interface of AlAs0.0625Sb0.9375 with InSb grown on InP(001)
functional: ML-HSE06 + SOC
remark: this method failed a lab check
CBM of InSb relative to AlAs0.0625Sb0.9375: -0.49 eV

interface of In0.875Ga0.125As with In0.3125Ga0.6875As grown on GaSb(001)
functional: ML-HSE06 + SOC
remark: this method failed a lab check
CBM of In0.3125Ga0.6875As relative to In0.875Ga0.125As: 0.08 eV

Si0.75Ge0.125Mo0.125/AlAs0.5P0.5 on Si0.5Ge0.5(001)
functional: ML-HSE06 + SOC
remark: this method failed a lab check
CBM of AlAs0.5P0.5 relative to Si0.75Ge0.125Mo0.125: 0.13 eV

interface of In0.3125Al0.6875N with GaN grown on ZnO(10−10)
functional: ML-HSE06 + SOC
remark: this method failed a lab check
CBM of GaN relative to In0.3125Al0.6875N: 0.12 eV

In0.25Ga0.75As/AlAs0.25Sb0.75 on In0.375Al0.625As(001)
functional: ML-HSE06 + SOC
remark: this method failed a lab check
CBM of AlAs0.25Sb0.75 relative to In0.25Ga0.75As: 0.68 eV

interface of In0.625Ga0.375As0.9375Sb0.0625 with CdS0.8125Se0.1875 grown on ZnSe(001)
functional: ML-HSE06 + SOC
remark: this method failed a lab check
CBM of CdS0.8125Se0.1875 relative to In0.625Ga0.375As0.9375Sb0.0625: -0.06 eV

interface of Zn0.4375Cd0.5625Se with Hg0.375Zn0.625S0.3125Te0.6875 grown on Zn0.5Cd0.5Se(001)
functional: ML-HSE06 + SOC
remark: this method failed a lab check
CBM of Hg0.375Zn0.625S0.3125Te0.6875 relative to Zn0.4375Cd0.5625Se: 0.01 eV

interface of GaAs0.5Sb0.5 with In0.625Al0.25Ga0.125As0.8125P0.1875 grown on InP(001)
functional: ML-HSE06 + SOC
remark: this method failed a lab check
CBM of In0.625Al0.25Ga0.125As0.8125P0.1875 relative to GaAs0.5Sb0.5: -0.20 eV

In0.5625Al0.4375P/MgS on GaAs(001)
functional: ML-HSE06 + SOC
remark: this method failed a lab check
CBM of MgS relative to In0.5625Al0.4375P: 0.29 eV

interface of Ge with Si0.9375Sn0.0625 grown on Ge(110)
functional: ML-HSE06 + SOC
remark: this method failed a lab check
CBM of Si0.9375Sn0.0625 relative to Ge: -0.37 eV

interface of Al0.5625Ga0.4375As with In0.25Al0.75P grown on Al0.9375Ga0.0625As(110)
functional: ML-HSE06 + SOC
remark: this method failed a lab check
CBM of In0.25Al0.75P relative to Al0.5625Ga0.4375As: -0.34 eV

Ge/In0.25Al0.125Ga0.625As0.5P0.5 on InP(110)
functional: ML-HSE06 + SOC
remark: this method failed a lab check
CBM of In0.25Al0.125Ga0.625As0.5P0.5 relative to Ge: 0.30 eV